These calculated values have been blurred a little, so none is exact.

In approximate r2SCAN+rVV10 with HSE06 band edges, the conduction-band offset (LaCuOS minus ScPtSb) associated with ScPtSb(100) with a LaCuOS(001) overlayer is 1.18 eV.
Our approximate r2SCAN+rVV10 with HSE06 band edges estimate of the conduction-band offset (KLaTe<sub>2</sub> minus Zr<sub>3</sub>GeO<sub>8</sub>) for Zr<sub>3</sub>GeO<sub>8</sub>(101) with a KLaTe<sub>2</sub>(01-12) overlayer is 0.31 eV.
The conduction-band offset (AlInAs<sub>2</sub> minus La<sub>2</sub>SiO<sub>5</sub>) that approximate r2SCAN+rVV10 with HSE06 band edges assigns to La<sub>2</sub>SiO<sub>5</sub>(10-1) with an AlInAs<sub>2</sub>(100) [zincblende (110)] overlayer is -1.50 eV.
Approximate r2SCAN+rVV10 with HSE06 band edges puts the conduction-band offset (CsS minus Ge) for Immm CsS(011) on Fd-3m Ge(110) at 1.20 eV.
In the case of BaCu<sub>2</sub>O<sub>2</sub>(001) with a PrSF(001) overlayer (remark: 4f levels left out), the conduction-band offset (PrSF minus BaCu<sub>2</sub>O<sub>2</sub>) from approximate r2SCAN+rVV10 with HSE06 band edges is -0.36 eV.
With exchange and correlation described by approximate r2SCAN+rVV10 with HSE06 band edges, the conduction-band offset (CdSe minus NiO) for NiO(100) with a cubic CdSe(100) overlayer is about -2.97 eV.
The approximate r2SCAN+rVV10 with HSE06 band edges functional places the conduction-band offset (InGaO<sub>3</sub> minus CdSiAs<sub>2</sub>) for CdSiAs<sub>2</sub>(101) with an InGaO<sub>3</sub>(11-20) overlayer at -1.27 eV.
This section concerns Pnna GeAsSe(001) on Ia-3 Y2O3(110), whose conduction-band offset (GeAsSe minus Y<sub>2</sub>O<sub>3</sub>) in approximate r2SCAN+rVV10 with HSE06 band edges is -3.2 eV.
The approximate r2SCAN+rVV10 with HSE06 band edges value of the conduction-band offset (Nd<sub>2</sub>O<sub>2</sub>Se minus Ca<sub>3</sub>GeO) for Ca<sub>3</sub>GeO(110) with a Nd<sub>2</sub>O<sub>2</sub>Se(0001) overlayer (remark: 4f levels left out) is -0.16 eV.
In this work, the conduction-band offset (Sr<sub>2</sub>Sn minus InTaO<sub>4</sub>) for InTaO<sub>4</sub>(010) with a Sr<sub>2</sub>Sn(100) overlayer at the approximate r2SCAN+rVV10 with HSE06 band edges level is -0.7 eV.
Property: conduction-band offset (FeP<sub>2</sub> minus AgCoO<sub>2</sub>); system: Pnnm FeP2(001) on P63/mmc AgCoO2(0001); approximate r2SCAN+rVV10 with HSE06 band edges value: about -1.1 eV.
For HfO<sub>2</sub>(010) [Pbca] with a ZnPtF<sub>6</sub>(01-12) overlayer, we find the approximate r2SCAN+rVV10 with HSE06 band edges conduction-band offset (ZnPtF<sub>6</sub> minus HfO<sub>2</sub>) to be -2.00 eV.
